Machine-learning estimates, not calculations

formula & space group & system & method & remark & result \\
\hline
fluorite CaF2 & - & Ga interstitial with charge +1 & estimated HSE06 & - & rate-limiting migration barrier 1.11 eV \\
fluorite CeO2 & - & nearest-neighbor pair of a sodium atom occupying a cerium site and boron substituting for cerium & surrogate HSE06 & shallow levels aren't counted & transition level above valence band (0/-1) 1.06 eV \\
zinc-blende GaP & F-43m & Na_Ga substitutional defect paired with the C-on-P substitution at nearest-neighbour distance & ML-estimated HSE06 & - & binding energy (positive if they attract) (C_P(-1) + Na_Ga(0) → C_P–Na_Ga(-1)) 0.53 eV \\
theta-Al2O3 & - & nearest-neighbor pair of a cobalt interstitial and a missing aluminum atom & surrogate HSE06 & - & neutral binding energy 9.25 eV \\
InGaZnO4 & P2/m & one Ta atom in place of a host Ga atom with a single Na atom replacing Ga as its nearest neighbour, an ordered alloy & surrogate HSE06 & shallow levels aren't counted & transition level above valence band (+1/0) 0.43 eV \\
wurtzite GaN & P63mc & Fe on Ga's site next to interstitial Co & ML-predicted HSE06 & - & binding energy of the pair in charge state 0 1.07 eV \\
zinc-blende InP & - & F occupying one P site immediately neighbouring a single Se atom replacing P & ML-predicted HSE06 & shallow levels aren't counted & energy of the +3/+1 transition above the valence band top 0.53 eV \\
wurtzite ZnO & - & complex of substitutional Na on the Zn site and Br at a site normally held by O at nearest-neighbour separation & ML-estimated HSE06 & - & charge-neutral pair binding energy 3.21 eV \\
CdTe & F-43m & interstitial Ti diffusion, zinc-blende, charge +2 & surrogate r2SCAN & - & migration barrier 1.01 eV \\
baddeleyite-type HfO2 & - & La on the Hf site next to an O atom at an interstitial site & ML-estimated HSE06 & - & energy lowering upon pairing, La_Hf(-1) + O_i(0) → La_Hf–O_i(-1) 0.58 eV \\
ZrO2 & P42/nmc & interstitial Ru atoms [+2], tetragonal & estimated r2SCAN & - & hopping barrier for long-range diffusion 2.64 eV \\
β-Ga2O3 & - & complex of Fe on the Ga site and a W atom occupying a Ga site & ML-predicted HSE06 & shallow levels aren't counted & transition level for +3/+2 relative to the VBM 1.67 eV \\
bixbyite Y2O3 & - & B_Y-C_i complex & ML-predicted HSE06 & - & binding energy for all-neutral constituents 2.09 eV \\
3C-SiC & F-43m & Mn-on-Si substitution and B on the C sublattice side by side & ML-predicted HSE06 & - & binding energy associated with B_C(-1) + Mn_Si(+1) → B_C–Mn_Si(0) 1.2 eV \\
zinc-blende GaAs & F-43m & nearest-neighbour configuration of the Be_i defect and one Al atom in place of a host Ga atom & ML-HSE06 & - & binding energy of the +2 complex 0.02 eV \\
Ge & - & K_i [+1], diamond-cubic & ML-estimated HSE06 & - & migration barrier 1.38 eV \\
α-SnO & P4/nmm & nearest-neighbor pair of sodium on the tin site and carbon in place of one oxygen atom & surrogate HSE06 & shallow levels aren't counted & +5/+4 level, VBM-referenced 0.3 eV \\
C & - & 0 state of C-site Fe with an adjacent C vacancy, diamond-cubic & surrogate r2SCAN & - & diffusion barrier 8.1 eV \\
wurtzite BeO & P63mc & B-on-Be substitution adjacent to the Si-on-O substitution & ML-HSE06 & - & binding energy (positive if they attract) (B_Be(+1) + Si_O(0) → B_Be–Si_O(+1)) 1.85 eV \\
bixbyite In2O3 & - & -3 state of substitutional Mn on the In sublattice diffusing with a In vacancy & ML-predicted r2SCAN & - & migration barrier 2.05 eV \\
BAs & F-43m & +3 state of diffusing Br interstitials, zinc-blende & estimated r2SCAN & - & diffusion barrier 2.27 eV \\
Si & - & interstitial vanadium atom complexed with N at a substitutional site & estimated HSE06 & - & association energy ((N$_{Si}$–vanadium$_{i}$)$^{+}$ from N$_{Si}^{0}$ + vanadium$_{i}^{+}$, positive means attraction) 1.89 eV \\
A-La2O3 & - & Nb on La's site next to Zr on La's site & surrogate HSE06 & shallow levels aren't counted & ε(-2/-3) above the valence band maximum 5.1 eV \\
2H-WS2 & P63/mmc & Si replacing a W atom next to a vacancy on the W site & ML-predicted HSE06 & shallow levels aren't counted & -2/-3 level, VBM-referenced 1.29 eV \\
HfZrO4 & Pc & Cu_Hf substitutional defect and La substituting for Zr on neighbouring sites, an ordered alloy & ML-predicted HSE06 & shallow levels aren't counted & -1/-2 charge-state transition energy above the VBM 1.42 eV \\
ZnTe & F-43m & Ga substituting for Zn and Be at a site normally held by Zn side by side & ML-estimated HSE06 & - & binding energy (positive if they attract) (between neutral defects) 0.11 eV \\
bulk 2H-MoS2 & - & W on the Mo sublattice with one Be atom in place of a host Mo atom as its nearest neighbour & surrogate HSE06 & shallow levels aren't counted & E(-2/-3) − E_VBM 1.09 eV \\
SiGe, ordered as zinc blende (the real alloy is random) & - & mobile interstitial P, q = +3 & surrogate r2SCAN & - & migration energy 1.02 eV \\
periclase (MgO) & - & interstitial Co beside a C_i interstitial & surrogate HSE06 & shallow levels aren't counted & transition level above valence band (+1/0) 4.17 eV \\
LiTaO3 & R3c & mobile interstitial Sb in charge state +5, rhombohedral & ML-predicted r2SCAN & - & energy barrier for diffusion (excluding formation) 3.53 eV \\
zinc-blende BN & - & Ag_B-C_i complex & ML-HSE06 & shallow levels aren't counted & transition level below conduction band (+1/0) 4.6 eV \\
wurtzite AlN & P63mc & complex of Ta substituting for Al and interstitial Be & ML-HSE06 & shallow levels aren't counted & +1/0 level, VBM-referenced 4.26 eV \\